These notes report only estimates from a machine-learned model of what the named methods would give, not calculations or measurements. Some random noise has been added.

For reference, the ML-estimated HSE06 stepwise interstitial binding energy for the defect in germanium made by adding an interstitial Ag atom to a dopant-vacancy complex of composition As2V (remark: all defects neutral) is 3.1 eV.
For a Se atom occupying a Ge lattice site complexed with O in an interstitial position in zinc blende Si0.5Ge0.5 (an ordered alloy), the binding energy (positive if they attract) (between neutral defects) expected from ML-estimated HSE06 is about 1.2 eV.
For the complex formed when the Pd interstitial joins a complex of one vacancy and four Si on adjoining lattice sites in diamond-cubic Ge (Fd3̄m, No. 227), ML-estimated HSE06 gives the capture energy (drop in energy on adding one neutral interstitial to the neutral cluster) as 4.20 eV.
For a Hf–Na defect pair (Hf_Si–Na_i) in zincblende Si0.5Ge0.5 (chemically ordered alloy), the ML-estimated HSE06 binding energy E_b (isolated defects minus complex) for neutral defects is 1.0 eV.
When a Na interstitial paired with a substitutional Re atom in Si is treated with ML-estimated HSE06, the pairing energy for neutral defects (isolated defects minus complex) is 1.6 eV.
Going by ML-estimated HSE06, the neutral-interstitial binding energy for an interstitial Ag atom trapped by a vacancy whose nearest neighbours include three Al in elemental silicon-I should be 3.27 eV.
With ML-estimated HSE06, the binding energy E_b (energy released on pairing) for neutral defects for interstitial Ag next to interstitial Mo in diamond cubic Si (Fd-3m) is 0.3 eV.
In ML-estimated HSE06, the incremental binding energy (separate cluster and interstitial minus the combined complex, all neutral) associated with a single Te2V defect in elemental silicon (Si) after capturing a single Ag interstitial is 3.1 eV.
The ML-estimated HSE06 binding energy (positive if they attract) (between neutral defects) for a F interstitial defect neighboring a Mn-on-Ge substitution in zinc-blende GeSi (No. 216, chemically ordered alloy) is 0.9 eV.
